Machine-learning estimates, not calculations

compound & space group & case & method & result \\
\hline
zinc-blende InP & - & F substituting for P next to the Si_P substitutional defect & ML-predicted HSE06 & binding energy at E_F = mid-gap 0.68 eV \\
α-quartz GeO2 & P3121 & In_Ge-Cu_i pair & ML-estimated HSE06 & pair binding energy for a Fermi level at the conduction band's bottom 0.02 eV \\
wurtzite GaN & P63mc & As on N's site next to interstitial C & ML-estimated HSE06 & neutral complex dissociation energy 0.3 eV \\
low quartz (SiO2) & - & Y on Si's site next to interstitial Li & ML-HSE06 & fixed-charge binding energy (q = +1) 0.72 eV \\
zinc-blende GaAs & - & Sb substituting for Ga directly beside a single Li atom replacing Ga & estimated HSE06 & binding energy for Li_Ga(-2) + Sb_Ga(+2) → Li_Ga–Sb_Ga(0) 1.13 eV \\
zinc-blende GaSb & F-43m & nearest-neighbor pair of an extra, interstitial Cu atom and substitutional Cu on the Ga sublattice & surrogate HSE06 & charge-conserving binding energy for Cu_Ga(-1) + Cu_i(+1) → Cu_Ga–Cu_i(0) 0.54 eV \\
Hf0.5Zr0.5O2 in hafnia's polar orthorhombic form, with Hf and Zr in alternate (001) planes & - & Ge replacing a Zr atom next to O in place of one Hf atom & ML-predicted HSE06 & stabilization energy of the pair in Ge_Zr(-2) + O_Hf(-2) → Ge_Zr–O_Hf(-4) 0.66 eV \\
zircon (ZrSiO4) & - & As on the Si site beside an Al atom occupying a Si site & ML-estimated HSE06 & equilibrium binding energy at mid-gap 0.34 eV \\
baddeleyite (ZrO2) & - & complex of Zn in place of one Zr atom and a vacant O site & surrogate HSE06 & binding energy at E_F = mid-gap 1.79 eV \\
Si2N2O & Cmc21 & complex of As replacing an O atom and O replacing a N atom & estimated HSE06 & binding energy (positive if they attract) (As_O(0) + O_N(+1) → As_O–O_N(+1)) 0.47 eV \\
bulk hexagonal BN & - & one C atom in place of a host B atom directly beside the K_i defect & estimated HSE06 & complex binding energy, C_B(0) + K_i(0) → C_B–K_i(0) 2.03 eV \\
monoclinic HfO2 & - & I at an O site paired with a Sr atom occupying a Hf site & surrogate HSE06 & defect-pair binding energy for I_O(+3) + Sr_Hf(0) → I_O–Sr_Hf(+3) 2.49 eV \\
beta-Ga2O3 & C2/m & nearest-neighbor pair of Si in place of one O atom and Al on the Ga site & ML-HSE06 & neutral binding energy -0.24 eV \\
hafnon, HfSiO4 & - & N substituting for O adjacent to one F atom in an interstitial position & estimated HSE06 & charge-conserving binding energy for N_O(0) + F_i(-1) → N_O–F_i(-1) 0.38 eV \\
bixbyite In2O3 & - & complex of a sulfur atom occupying an oxygen site and an iron atom at an interstitial site & ML-predicted HSE06 & energy released by the reaction S_O(+2) + Fe_i(+3) → S_O–Fe_i(+5) -1.41 eV \\
3C-SiC & - & Cl-on-C substitution with H at an interstitial site as its nearest neighbour & surrogate HSE06 & neutral-state association energy 2.45 eV \\